According to ML-r2SCAN+rVV10, MgSnGeS$_{6}$ (P2$_{1}$) (300 K) has a percent of heat-carrying phonon scattering due to four-phonon processes of 7.3.

At the ML-r2SCAN+rVV10 and r2SCAN level, Tl$_{3}$TaTe$_{4}$ (I$\bar{4}$3m) shows a sum of IR intensities of 693 km/mol.

According to ML-r2SCAN+U+rVV10, Ni$_{4}$Ta$_{2}$O$_{9}$ (Pbcn) has an estimated smallest valence-to-conduction band separation at the same k-point of 3.34 eV.

According to ML-r2SCAN+rVV10, Y3Nb2Ga3S15 (R3m) has an effective hole mass along the crystallographic c axis of 3.8 m_0.

At the ML-r2SCAN level, La$_{2}$Au (C2/m) shows an imaginary dielectric function ε$_{2}$ (interband only) at 5 eV of 5.68.

According to ML-r2SCAN, BaTiRh$_{4}$In$_{2}$ (P$\bar{6}$m2) has an imaginary dielectric function ε$_{2}$ (interband only) at 0.5 eV of 61.

At the ML-r2SCAN level, ZnNb$_{3}$O$_{6}$F$_{3}$ (C2) shows an E$_{coh}$ of 5.94 eV/atom.

According to ML-r2SCAN, La$_{3}$ZnIn$_{3}$Cu$_{2}$ (P$\bar{6}$2m) has a CIELAB lightness L* of 81.4.